Machine-learning estimates, not calculations

Calculations on Pnma PdGe(101) on Pnma PtSi(101) with ML-predicted r2SCAN+rVV10 yield a W_sep of 3.16 J/m^2.
Calculations on the Fm-3m Rh(111)/R-3m RbTbS2(10-14) interface with ML-predicted r2SCAN+rVV10 (remark: this method failed a lab check: work of separation) yield a W_sep of 1.59 J/m^2.
With ML-predicted r2SCAN+rVV10, we obtain for the I4/mmm TiGa3(112)/Pnma GdScO3(110) interface (remark: this method failed a lab check: work of separation) a W_sep of 1.64 J/m^2.
Calculations on R-3m SrCN2(01-12) on Fd-3m MgAl2O4(110) with ML-predicted r2SCAN+rVV10 yield a W_sep of 1.14 J/m^2.
Calculations on the Fm-3m Cu(111)/F-43m CdSe(111)A interface with ML-predicted r2SCAN+rVV10 (remark: this method failed a lab check: work of separation) yield a W_sep of 1.03 J/m^2.
With ML-predicted r2SCAN+rVV10, we obtain for the Pnma PtGe(011)/Pm-3m TiRu(100) interface a W_sep of 3.65 J/m^2.
With ML-predicted r2SCAN+rVV10, we obtain for the Pm-3m YbIn(100)/P-6m2 WC(11-20) interface a W_sep of 2.68 J/m^2.
Calculations on the P-3m1 Ba3MgNb2O9(11-20)/R-3m B(11-20) interface with ML-predicted r2SCAN+rVV10 yield a W_sep of 1.92 J/m^2.
With ML-predicted r2SCAN+rVV10, we obtain for the P6/mmm YGa2(10-11)/Cmcm CaAg(001) interface a W_sep of 2.01 J/m^2.
Calculations on Ta2O5(100) covered by Zn(0001) with ML-predicted r2SCAN+rVV10 (remark: this method failed a lab check: a work of adhesion's change between two substrates) yield a W_sep of 0.45 J/m^2.
Calculations on the P6/mmm ZrB2(0001)/C2/c Nb2O5(100) interface with ML-predicted r2SCAN+rVV10 (remark: this method failed a lab check: work of separation) yield a W_sep of 3.76 J/m^2.
Calculations on the Fm-3m ThN(110)/I23 Bi12GeO20(110) interface with ML-predicted r2SCAN+rVV10 (remark: this method failed a lab check: work of separation) yield a W_sep of 3.11 J/m^2.
Calculations on the Pnma NiGe(011)/Pnma Co2Si(100) interface with ML-predicted r2SCAN+rVV10 yield a W_sep of 3.57 J/m^2.
Calculations on the P-4m2 InGaSb2(001) [zincblende (100)]/F-43m AlSb(110) interface with ML-predicted r2SCAN+rVV10 yield a W_sep of 0.8 J/m^2.
With ML-predicted r2SCAN+rVV10, we obtain for the Pbcn Rh2O3(100)/Cmc2_1 Bi2GeO5(100) interface a W_sep of 2.11 J/m^2.
Calculations on the Pm-3m NbIr3(100)/I4_1/a BaWO4(001) interface with ML-predicted r2SCAN+rVV10 (remark: this method failed a lab check: work of separation) yield a W_sep of 1.88 J/m^2.
With ML-predicted r2SCAN+rVV10, we obtain for Ta-terminated tungsten carbide-type TaN(10−12) covered by Pt3Sn(111) (remark: this method has passed no lab check, and failed one on pairs that react) a W_sep of 4.46 J/m^2.
With ML-predicted r2SCAN+rVV10, we obtain for Ca(111) on Sr2TiO4(001) (K2NiF4 structure) (remark: this method failed a lab check: a work of adhesion's change between two substrates) a W_sep of 0.87 J/m^2.
Calculations on the Fm-3m Pt(110)/C2/m In2Si2O7(110) interface with ML-predicted r2SCAN+rVV10 (remark: this method failed a lab check: work of separation) yield a W_sep of 1.48 J/m^2.
With ML-predicted r2SCAN+rVV10, we obtain for La(001) on BaWO4(001) (scheelite structure) (remark: this method failed a lab check: a work of adhesion's change between two substrates) a W_sep of 0.86 J/m^2.
With ML-predicted r2SCAN+rVV10, we obtain for the Pm-3m YbPd(111)/Fm-3m Cu(100) interface a W_sep of 2.93 J/m^2.
With ML-predicted r2SCAN+rVV10, we obtain for the Pm-3m ErMg(111)/Pm-3m YMg(100) interface a W_sep of 2.17 J/m^2.
Calculations on P6/mmm MgB2(10-11) on F-43m BN(111)B with ML-predicted r2SCAN+rVV10 (remark: this method failed a lab check: work of separation) yield a W_sep of 2.54 J/m^2.
With ML-predicted r2SCAN+rVV10, we obtain for Fd-3m LaRh2(111) on Fm-3m LaH2(111) a W_sep of 1.82 J/m^2.
With ML-predicted r2SCAN+rVV10, we obtain for the I4/mmm TaNi2(112)/P4/nmm NaMgAs(001) interface (remark: this method failed a lab check: work of separation) a W_sep of 2.11 J/m^2.
Calculations on C54-type TiSi2(111) covered by Ga(010) with ML-predicted r2SCAN+rVV10 (remark: this method has passed no lab check, and failed one on pairs that react) yield a W_sep of 1.63 J/m^2.
Calculations on the Pm-3m TbHg(110)/Pnma NiGe(001) interface with ML-predicted r2SCAN+rVV10 yield a W_sep of 2.47 J/m^2.
Calculations on P212121 BaSiO3(001) on P4/nmm PbClF(001) with ML-predicted r2SCAN+rVV10 yield a W_sep of 0.44 J/m^2.
Calculations on P63/mmc La(0001) on P6/mmm BaAg5(10-10) with ML-predicted r2SCAN+rVV10 yield a W_sep of 2.12 J/m^2.
Calculations on the Pm-3m HoRh(110)/F-43m CdTe(100) interface with ML-predicted r2SCAN+rVV10 (remark: this method failed a lab check: work of separation) yield a W_sep of 1.63 J/m^2.
With ML-predicted r2SCAN+rVV10, we obtain for the Pna2_1 BeSiN2(100)/P6_3/mmc SrIn2P2(0001) interface a W_sep of 1.97 J/m^2.
With ML-predicted r2SCAN+rVV10, we obtain for the P-6m2 ZrTe(10-10)/I4/mcm W2B(001) interface a W_sep of 2.61 J/m^2.